Estimated by a model fitted to DFT

Within ML-estimated r2SCAN, the 0 state of diffusing Ge interstitials in CaF2 (Fm-3m) (fluorite-type) is found to have a migration barrier of 0.75 eV.